ML estimates.

ML-DFT-r2SCAN predicts that a dilute Sb solute in Cr [Im-3m] has a heat of solution from its element of 1.2 eV. ML-DFT-r2SCAN predicts that a dilute Mg solute in Ca [I41/amd] has a heat of solution from its element of 0.2 eV.